Formula & Theory & Remark & Result \\
\hline
Zn0.375Cd0.625Se/Zn0.3125Cd0.6875S0.9375Se0.0625 on InP(001) & ML-HSE06 with spin–orbit coupling & this method failed a lab check & conduction band offset of Zn$_{0.3125}$Cd$_{0.6875}$S$_{0.9375}$Se$_{0.0625}$ with respect to Zn$_{0.375}$Cd$_{0.625}$Se 0.09 eV \\
interface of In$_{0.9375}$Ga$_{0.0625}$As with In$_{0.9375}$Al$_{0.0625}$As$_{0.625}$P$_{0.375}$, (110) orientation, at the in-plane lattice constant of InP & ML-HSE06 with spin–orbit coupling & this method failed a lab check & conduction band offset of In$_{0.9375}$Al$_{0.0625}$As$_{0.625}$P$_{0.375}$ with respect to In$_{0.9375}$Ga$_{0.0625}$As 0.24 eV \\
interface of In$_{0.3125}$Ga$_{0.6875}$Sb with Cd$_{0.375}$Mg$_{0.625}$Se, (001) orientation, at the in-plane lattice constant of In$_{0.8125}$Ga$_{0.1875}$Sb & ML-HSE06 with spin–orbit coupling & this method failed a lab check & conduction band offset of Cd$_{0.375}$Mg$_{0.625}$Se with respect to In$_{0.3125}$Ga$_{0.6875}$Sb 0.28 eV \\
interface of Zn$_{0.625}$Mg$_{0.375}$S with Ge, (001) orientation, at the in-plane lattice constant of InP$_{0.75}$Sb$_{0.25}$ & ML-HSE06 with spin–orbit coupling & this method failed a lab check & conduction band offset of Ge with respect to Zn$_{0.625}$Mg$_{0.375}$S -0.54 eV \\
interface of Al$_{0.625}$Ga$_{0.375}$As$_{0.625}$Sb$_{0.375}$ with AlAs$_{0.8125}$Sb$_{0.1875}$, (001) orientation, at the in-plane lattice constant of GaAs$_{0.4375}$P$_{0.5625}$ & ML-HSE06 with spin–orbit coupling & this method failed a lab check & conduction band offset of AlAs$_{0.8125}$Sb$_{0.1875}$ with respect to Al$_{0.625}$Ga$_{0.375}$As$_{0.625}$Sb$_{0.375}$ -0.19 eV \\
interface of In$_{0.375}$Ga$_{0.625}$P with MgS$_{0.6875}$Se$_{0.3125}$, (001) orientation, at the in-plane lattice constant of GaSb & ML-HSE06 with spin–orbit coupling & this method failed a lab check & conduction band offset of MgS$_{0.6875}$Se$_{0.3125}$ with respect to In$_{0.375}$Ga$_{0.625}$P 0.84 eV \\
interface of GaAs$_{0.25}$Sb$_{0.75}$ with In$_{0.125}$Ga$_{0.875}$Sb, (001) orientation, at the in-plane lattice constant of InP & ML-HSE06 with spin–orbit coupling & this method failed a lab check & conduction band offset of In$_{0.125}$Ga$_{0.875}$Sb with respect to GaAs$_{0.25}$Sb$_{0.75}$ 0.14 eV \\
interface of Al$_{0.375}$Ga$_{0.625}$As$_{0.25}$Sb$_{0.75}$ with AlAs, (001) orientation, at the in-plane lattice constant of Al$_{0.1875}$Ga$_{0.8125}$P & ML-HSE06 with spin–orbit coupling & this method failed a lab check & conduction band offset of AlAs with respect to Al$_{0.375}$Ga$_{0.625}$As$_{0.25}$Sb$_{0.75}$ -0.04 eV \\
interface of In$_{0.6875}$Al$_{0.3125}$P with In$_{0.3125}$Ga$_{0.6875}$As$_{0.3125}$Sb$_{0.6875}$, (001) orientation, at the in-plane lattice constant of InP & ML-HSE06 with spin–orbit coupling & this method failed a lab check & conduction band offset of In$_{0.3125}$Ga$_{0.6875}$As$_{0.3125}$Sb$_{0.6875}$ with respect to In$_{0.6875}$Al$_{0.3125}$P -0.27 eV \\
interface of In$_{0.75}$Ga$_{0.25}$As with In$_{0.5}$Al$_{0.5}$As$_{0.6875}$Sb$_{0.3125}$, (001) orientation, at the in-plane lattice constant of InP & ML-HSE06 with spin–orbit coupling & this method failed a lab check & conduction band offset of In$_{0.5}$Al$_{0.5}$As$_{0.6875}$Sb$_{0.3125}$ with respect to In$_{0.75}$Ga$_{0.25}$As 0.76 eV \\
interface of InP with Zn$_{0.8125}$Mg$_{0.1875}$Se, (110) orientation, at the in-plane lattice constant of In$_{0.1875}$Al$_{0.1875}$Ga$_{0.625}$As & ML-HSE06 with spin–orbit coupling & this method failed a lab check & conduction band offset of Zn$_{0.8125}$Mg$_{0.1875}$Se with respect to InP 0.21 eV \\
interface of In$_{0.9375}$Ga$_{0.0625}$As with Al$_{0.125}$Ga$_{0.875}$As$_{0.9375}$P$_{0.0625}$, (001) orientation, at the in-plane lattice constant of InP & ML-HSE06 with spin–orbit coupling & this method failed a lab check & conduction band offset of Al$_{0.125}$Ga$_{0.875}$As$_{0.9375}$P$_{0.0625}$ with respect to In$_{0.9375}$Ga$_{0.0625}$As 0.50 eV \\